Surrogate-model predictions

Within ML-hybrid DFT (HSE06), the F_{O}-Se_{O} associate in rutile (titanium(IV) oxide) (remark: shallow levels aren't counted) is found to have a transition level above valence band (+1/0) of 3.13 eV.